# Values estimated by a neural network for known or invented materials (not simulated directly)

Task: estimate the ML-r2SCAN result for a neutral Pt-site vacancy in PtPd (#221) (Pt-rich).
Answer: defect formation energy 0.88 eV

Q: What does ML-r2SCAN+U give for LaCu₃GaZr₃O₁₂ (#11)?
A: The shear modulus is 80 GPa.

Q: What does ML-HSE06+SOC give for GaAs0.9375Sb0.0625/In0.5Ga0.5P on GaAs(001) (remark: this method failed a lab check)?
A: The hole barrier from the first layer into the second is 0.58 eV.

Task: estimate the ML-r2SCAN with HSE06's shift result for a-(TiO₂)₀.₆₄₇(Ta₂O₅)₀.₁₅₆(ZnO)₀.₁₉₇ (remark: a learned potential made the glass; this method failed a lab check).
Answer: predicted Tauc gap 4.17 eV

Task: estimate the ML-HSE06+SOC result for Al0.4375Ga0.5625Sb/In0.1875Ga0.8125As0.5P0.5 on InAs(001) (remark: this method failed a lab check).
Answer: hole barrier from the first layer into the second 0.25 eV

Task: estimate the ML-r2SCAN result for the (100) surface of Sr9Au2Zn4O14 (C2/m).
Answer: ionization energy 3.73 eV

Q: What does ML-r2SCAN give for the AlP(101̄0) surface (#186)?
A: The ionization energy is 5.92 eV.

Task: estimate the ML-r2SCAN+rVV10 result for a-(Al₂O₃)₀.₅₅₃(HfO₂)₀.₃₇₄(La₂O₃)₀.₀₇₃ (remark: a learned potential made the glass).
Answer: density 5.27 g/cm³

Task: estimate the ML-r2SCAN result for Cs₃AsTe₃ (#160).
Answer: static permittivity 8.2

Q: What does ML-r2SCAN with HSE06 band edges give for C on O's site in SrGa2O4 (P21/c) (remark: further charges may be stable)?
A: The transition level above valence band (0/-1) is 3.64 eV.

Q: What does ML-r2SCAN give for the (100) surface of Ba2Ca(HAsO4)2(H2AsO4)2 (P21/c) (from the bulk band edges)?
A: The ionization energy is 7.36 eV.

Q: What does ML-r2SCAN give for Ra₄Al₄O₁₁ (#123)?
A: The bulk modulus is 107 GPa.